ML-r²SCAN shifted to the HSE06 gap predicts that Ag1 Bi1 F6 Ni1 (space group P42nm, No. 102) has a refractive index perpendicular to the c axis at 589 nm of 1.68.
ML-r²SCAN+rVV10 shifted to the HSE06 gap predicts that Be3 Bi8 Cu2 Ga2 Zn1 (space group R3m, No. 160) has a refractive index perpendicular to the c axis at 589 nm of 4.44.
ML-r²SCAN shifted to the HSE06 gap gives chromium trioxide (space group P6/mmm, No. 191) a refractive index perpendicular to the c axis at 589 nm of 2.99.
ML-r²SCAN+U shifted to the HSE06 gap predicts that Cu7UO6 (space group R3) has a refractive index perpendicular to the c axis at 589 nm of 2.80.
ML-r²SCAN+rVV10 shifted to the HSE06 gap gives Br1 F1 In1 Tl1 (space group R3m, No. 160) a refractive index perpendicular to the c axis at 589 nm of 2.59.
ML-r²SCAN shifted to the HSE06 gap gives Li1 O6 Te1 V1 (space group R3, No. 146) a refractive index perpendicular to the c axis at 589 nm of 2.47.
ML-r²SCAN shifted to the HSE06 gap gives Al1 Lu3 Ni1 S7 (space group P63, No. 173) a refractive index perpendicular to the c axis at 589 nm of 2.60.
ML-r²SCAN+U shifted to the HSE06 gap predicts that In1 Mn2 O6 V1 (space group R-3, No. 148) has a refractive index perpendicular to the c axis at 589 nm of 2.99.
ML-r²SCAN+rVV10 shifted to the HSE06 gap predicts that Cl6 Sc1 Sn1 Tl1 (space group P312, No. 149) has a refractive index perpendicular to the c axis at 589 nm of 2.00.
ML-r²SCAN+rVV10 shifted to the HSE06 gap gives At2 La2 Sn1 (space group R-3m, No. 166) a refractive index perpendicular to the c axis at 589 nm of 2.18.
ML-r²SCAN+U shifted to the HSE06 gap gives Al2 In1 O6 Ti1 (space group R-3, No. 148) a refractive index perpendicular to the c axis at 589 nm of 1.98.
ML-r²SCAN+rVV10 shifted to the HSE06 gap gives S6 Sc1 Sm1 Y2 (space group R3, No. 146) a refractive index perpendicular to the c axis at 589 nm of 2.55.
ML-r²SCAN shifted to the HSE06 gap gives NpFeTeF10 (space group R3) a refractive index perpendicular to the c axis at 589 nm of 1.62.
ML-r²SCAN shifted to the HSE06 gap predicts that barium hexafluorogermanate (space group R-3m, No. 166) has a refractive index perpendicular to the c axis at 589 nm of 1.49.
ML-r²SCAN+U+rVV10 shifted to the HSE06 gap gives manganese(II) chloride (space group R-3m, No. 166) a refractive index perpendicular to the c axis at 589 nm of 1.87.
ML-r²SCAN shifted to the HSE06 gap predicts that Y6MnGe2Se14 (space group P3) has a refractive index perpendicular to the c axis at 589 nm of 3.09.
ML-r²SCAN+rVV10 shifted to the HSE06 gap gives Br3 Ca1 Li1 (space group R3c, No. 161) a refractive index perpendicular to the c axis at 589 nm of 1.82.
ML-r²SCAN shifted to the HSE06 gap gives Al1 Ca1 I1 O6 (space group P-31c, No. 163) a refractive index perpendicular to the c axis at 589 nm of 1.80.
ML-r²SCAN shifted to the HSE06 gap predicts that Rb3Tl2Te5F30 (space group R-3m) has a refractive index perpendicular to the c axis at 589 nm of 1.58.
ML-r²SCAN+U+rVV10 shifted to the HSE06 gap gives Br15 Mg2 Mn3 Pb1 Tl3 (space group P-3m1, No. 164) a refractive index perpendicular to the c axis at 589 nm of 2.07.
ML-r²SCAN shifted to the HSE06 gap gives AgCoS2 (space group R-3m) a refractive index perpendicular to the c axis at 589 nm of 3.79.
ML-r²SCAN+U shifted to the HSE06 gap gives calcium orthogermanate (space group P4122, No. 91) a refractive index perpendicular to the c axis at 589 nm of 1.84.
ML-r²SCAN+U shifted to the HSE06 gap predicts that Sc2UF6 (space group P321) has a refractive index perpendicular to the c axis at 589 nm of 2.12.
ML-r²SCAN+U shifted to the HSE06 gap gives Cr1 Gd1 O6 Se1 (space group P-31c, No. 163) a refractive index perpendicular to the c axis at 589 nm of 2.08.
ML-r²SCAN+rVV10 shifted to the HSE06 gap predicts that TlYMgF6 (space group P-31c) has a refractive index perpendicular to the c axis at 589 nm of 1.54.
ML-r²SCAN+U shifted to the HSE06 gap predicts that Mn3 O8 Ti1 (space group P63mc, No. 186) has a refractive index perpendicular to the c axis at 589 nm of 2.65.
ML-r²SCAN+U shifted to the HSE06 gap predicts that As2 O8 Rb1 U1 (space group P-3m1, No. 164) has a refractive index perpendicular to the c axis at 589 nm of 1.72.
ML-r²SCAN+rVV10 shifted to the HSE06 gap predicts that Ag2 Cl6 Cs1 Tl1 (space group R3, No. 146) has a refractive index perpendicular to the c axis at 589 nm of 2.22.
ML-r²SCAN shifted to the HSE06 gap gives RbKLiAlF6 (space group R-3m) a refractive index perpendicular to the c axis at 589 nm of 1.42.
ML-r²SCAN shifted to the HSE06 gap gives Rb2Pb(ClO3)6 (space group R-3) a refractive index perpendicular to the c axis at 589 nm of 1.72.
ML-r²SCAN shifted to the HSE06 gap+SOC predicts that Bi3 Br18 Cs2 Rb1 Sr3 (space group P312, No. 149) has a refractive index perpendicular to the c axis at 589 nm of 2.06.
ML-r²SCAN+rVV10 shifted to the HSE06 gap gives C1 Cu1 Na4 O2 Rb1 (space group P4/mmm, No. 123) a refractive index perpendicular to the c axis at 589 nm of 1.87.